Surrogate-model predictions

Formula; Case; Functional; Remark; Result
zinc-blende SeZn; Mn–Nb complex (Mn_i–Nb_Zn); estimated HSE06; shallow levels aren't counted; transition level above valence band (+2/+1) 1.35 eV
diamond cubic Si; Si–K complex (Si_i–K_i); ML-predicted HSE06; -; binding energy (positive if they attract) (K_i(+1) + Si_i(+2) → K_i–Si_i(+3)) -0.37 eV
low quartz (O2Si); N–Cd complex (N_O–Cd_Si); ML-predicted HSE06; -; binding energy (positive if they attract) (Fermi level at mid-gap) 0.66 eV
wurtzite GaN; N–Ta complex (N_i–Ta_Ga); ML-estimated HSE06; -; binding energy (positive if they attract) (Ta_Ga(+2) + N_i(+1) → Ta_Ga–N_i(+3)) -1.05 eV